Estimates for ideal, clean interfaces

| compound | theory | remark | interfacial work of separation [J m-2] |
|---|---|---|---|
| cubic LaS(100)/hexagonal Nb3Te4(10-10) junction | ML-predicted r2SCAN+rVV10 | - | 1.11 |
| Pm-3m ScAl3(100) on Pmn21 Te2SO7(010) | ML-predicted r2SCAN+rVV10 | this method failed a lab check: work of separation | 0.87 |
| tetragonal NbP(103)/cubic TiIr3(100) junction | ML-predicted r2SCAN+rVV10 | - | 4.47 |
| tetragonal TiGa3(101)/CsCl-type TbMg(111) junction | ML-predicted r2SCAN+rVV10 | - | 2.79 |